Surrogate-model predictions

P6/mmm CoSn(0001) on P-3m1 MgO2H2(0001) by estimated r²SCAN+rVV10 (remark: this method failed a lab check: work of separation) → work of separation 0.45 J/m^2
Cmcm CsCuO (010) covered by Fm-3m calcium (111) by estimated r²SCAN+rVV10 (remark: this method failed a lab check: work of separation) → work of separation 0.64 J/m^2
Pm-3m potassium auride oxide (110) covered by I4/mmm TiGa3 (001) by estimated r²SCAN+rVV10 (remark: this method failed a lab check: work of separation) → work of separation 0.45 J/m^2
P-3m1 Sb2Te(0001) on P63mc CdS(0001)B by estimated r²SCAN+rVV10 (remark: this method failed a lab check: work of separation) → work of separation 0.42 J/m^2
Zr(0001) on Si-ended W5Si3(110) (W5Si3 structure) by estimated r²SCAN+rVV10 (remark: this method has passed no lab check, and failed one on pairs that react) → work of separation 3.7 J/m^2
Fm-3m lead telluride (110) covered by P4mm barium titanate (110) by estimated r²SCAN+rVV10 → work of separation 0.51 J/m^2
I4/mmm TiH2(101) on F-43m AlSb(100) by estimated r²SCAN+rVV10 (remark: this method failed a lab check: work of separation) → work of separation 1.09 J/m^2
P63mc gallium nitride (10-10) covered by Pnma Cr3C (011) by estimated r²SCAN+rVV10 (remark: this method failed a lab check: work of separation) → work of separation 3.21 J/m^2
I-42m copper cadmium tin sulfide (001) covered by Fm-3m tantalum nitride (100) by estimated r²SCAN+rVV10 (remark: this method failed a lab check: work of separation) → work of separation 1.09 J/m^2
P-6m2 tantalum nitride (11-20) covered by Pbcn divanadium carbide (010) by estimated r²SCAN+rVV10 → work of separation 5.22 J/m^2
Fm-3m LaTe(100) on Pnma NiSi(001) by estimated r²SCAN+rVV10 → work of separation 1.7 J/m^2
I41/amd titanium dioxide (101) covered by P-421c tetrapalladium sulfide (100) by estimated r²SCAN+rVV10 (remark: this method failed a lab check: work of separation) → work of separation 1.07 J/m^2
gold (001) in contact with titanium dioxide (101) (anatase type) by estimated r²SCAN+rVV10 (remark: this method failed a lab check: a work of adhesion's change between two substrates) → work of separation 0.55 J/m^2
Pnma tin selenide (100) covered by Pnma dinickel silicide (001) by estimated r²SCAN+rVV10 (remark: this method failed a lab check: work of separation) → work of separation 1.34 J/m^2
P4/mmm MnPd(110) on I4/mmm La2BiO2(101) by estimated r²SCAN+rVV10 → work of separation 1.74 J/m^2
P6/mmm vanadium diboride (10-11) covered by I4/mcm titanium diantimonide (110) by estimated r²SCAN+rVV10 → work of separation 2.14 J/m^2